# Surrogate-model predictions for possibly hypothetical materials

ML-HSE06 run on Al3AsP2 in Cc, #9, (010) slab, from the bulk band edges finished: ionization energy = 6.03 eV
ML-HSE06 run on ordered MgTe0.75Se0.25 in Pmn2_1, #31, (010) slab, from the bulk band edges finished: ionization energy = 6.49 eV
ML-r2SCAN+rVV10 run on CuBiO2 in P2_1/m, #11, (010) slab, from the bulk band edges finished: ionization energy = 4.59 eV
ML-r2SCAN run on TiHf2Ba3N6 in C2/m, #12, (10-1) slab, from the bulk band edges finished: ionization energy = 2.37 eV
ML-r2SCAN+rVV10 run on AgBaLiSiS4 in I-4, #82, (100) slab, from the bulk band edges finished: ionization energy = 5.64 eV
ML-r2SCAN run on Sr3NdAl3F18 in P31c, (10-10) surface, from the bulk band edges (remark: 4f levels left out) finished: ionization energy = 9.25 eV
ML-r2SCAN+rVV10 run on BeLuCsTe3 in Cmcm, #63, (010) slab, from the bulk band edges finished: ionization energy = 2.50 eV
ML-r2SCAN run on In5P3S3 in Pmm2, #25, (113) slab, from the bulk band edges finished: ionization energy = 5.81 eV
ML-HSE06 run on RuClS in P2_1/c, #14, (001) slab, from the bulk band edges finished: ionization energy = 6.13 eV
ML-r2SCAN+U run on VGaO4 in Pc, #7, (100) slab, from the bulk band edges finished: ionization energy = 8.64 eV
ML-HSE06 run on SiO2 in P2_1, #4, (001) slab, from the bulk band edges finished: ionization energy = 10.81 eV
ML-r2SCAN+U run on Zn2Li3O7 in Cmc2_1, #36, (100) slab, from the bulk band edges finished: ionization energy = 5.29 eV